Learned estimates of DFT results for known or invented materials (not simulated directly).

[ML-r2SCAN+rVV10 with HSE06 band edges] α-Al (100)/hexagonal LiO (10-10) stack (remark: this method failed a lab check): Schottky barrier Φn = 2.41 eV